Surrogate-model predictions

* P-3m1 Co2AlSi2(0001) on Immm Nb3B4(001): ML-estimated r2SCAN+rVV10 work of separation 4.4 J/m2
* CuAu (110) deposited on ZnSe (111)A: ML-estimated r2SCAN+rVV10 (remark: this method failed a lab check: work of separation) work of separation 1.2 J/m2
* LaSn3 (100) deposited on ZrSiS (001): ML-estimated r2SCAN+rVV10 work of separation 1.1 J/m2
* Rh2P (100) deposited on PbI2 (0001) [4H polytype]: ML-estimated r2SCAN+rVV10 (remark: this method failed a lab check: work of separation) work of separation 1.3 J/m2